At the ML-HSE level, Sb replacing Sn in As6 Ca5 Sn2 (Pbam, #55) (remark: further charges may be stable) shows an ε(+1/0) − Ev of 0.6 eV. According to ML-r2SCAN with HSE06 band edges, O vacancy in Mg3BeO4 (P4/mmm) (remark: further charges may be stable) has an ε(+1/0) − Ev of 3.8 eV. At the ML-HSE level, P replacing S in Bi1 Ga2 S4 (P4/nnc, #126) (remark: further charges may be stable) shows an ε(+1/0) − Ev of 0.6 eV. According to ML-HSE, Y replacing Cd in As4 Cd1 Ge1 In2 (I-42m, #121) (remark: further charges may be stable) has an ε(+1/0) − Ev of 0.5 eV. At the ML-r2SCAN with HSE06 band edges level, Ta replacing vanadium in O4 V1 Y1 (I41/amd, #141) (remark: further charges may be stable) shows an ε(+1/0) − Ev of 0.9 eV. According to ML-DD-RSH-CAM, Sn on In's site in Cu2InGaO4 (P-3m1) (remark: further charges may be stable) has an ε(+1/0) − Ev of 2.6 eV. According to ML-r2SCAN with HSE06 band edges, Fe replacing Li in Li1 N3 Si2 (Cmc21, #36) (remark: further charges may be stable) has an ε(+1/0) − Ev of 4.0 eV. According to ML-r2SCAN with HSE06 band edges, Si replacing Ga in ordered Ga0.25Al0.75N (Pmn21, #31) (remark: further charges may be stable) has an ε(+1/0) − Ev of 4.9 eV.